Surrogate-model predictions

| crystal | functional | remark | result |
|---|---|---|---|
| film of SrSn(001) on HgIn(101̄4) | ML-predicted r²SCAN+rVV10 | - | work of interfacial separation 1.29 J/m2 |
| film of AgBr(100) on SrGa₄O₇(110) | ML-predicted r²SCAN+rVV10 | - | work of interfacial separation 0.79 J/m2 |
| film of NbRu(101) on Zr₅Te₄(100) | ML-predicted r²SCAN+rVV10 | - | work of interfacial separation 1.82 J/m2 |
| P21/m Ir4Si5(100) on Pm-3m LaPb3(111) | ML-predicted r²SCAN+rVV10 | - | work of interfacial separation 1.78 J/m2 |
| film of RuAl(100) on SrBiO₃(101̄) | ML-predicted r²SCAN+rVV10 | this method failed a lab check: work of separation | work of interfacial separation 3.23 J/m2 |
| film of Mo₂C(010) on MoSi₂(110) | ML-predicted r²SCAN+rVV10 | - | work of interfacial separation 4.28 J/m2 |
| film of LaGa₂(101̄1) on MgAg(111) | ML-predicted r²SCAN+rVV10 | - | work of interfacial separation 1.88 J/m2 |
| Pnma TiSi(001) on P63/mmc Tm(10-11) | ML-predicted r²SCAN+rVV10 | - | work of interfacial separation 3.07 J/m2 |
| film of Pd₄Se(100) on LaCuO₃(101̄4) | ML-predicted r²SCAN+rVV10 | - | work of interfacial separation 1.9 J/m2 |
| film of hexagonal MoTe₂(0001) on Na₃Sb(101̄0) | ML-predicted r²SCAN+rVV10 | - | work of interfacial separation 0.27 J/m2 |
| film of Sb₂Te(0001) on FeB(001) | ML-predicted r²SCAN+rVV10 | - | work of interfacial separation 1.25 J/m2 |
| Ga(010)/Sn-ended Ti₂SnC(0001) interface | ML-predicted r²SCAN+rVV10 | this method has passed no lab check, and failed one on pairs that react | work of separation (WoS) 1.72 J/m2 |
| film of Nb₄AlC₃(0001) on Li₂S(110) | ML-predicted r²SCAN+rVV10 | this method failed a lab check: work of separation | work of interfacial separation 1.37 J/m2 |
| R-3c AlF3(10-14) on Fd-3m Ge(110) | ML-predicted r²SCAN+rVV10 | - | work of interfacial separation 0.5 J/m2 |
| Pd(001)/HfSiO₄(100) interface | ML-predicted r²SCAN+rVV10 | this method failed a lab check: a work of adhesion's change between two substrates | work of separation (WoS) 1.08 J/m2 |
| film of α-W(100) on In₂Si₂O₇(010) | ML-predicted r²SCAN+rVV10 | this method failed a lab check: work of separation | work of interfacial separation 3.19 J/m2 |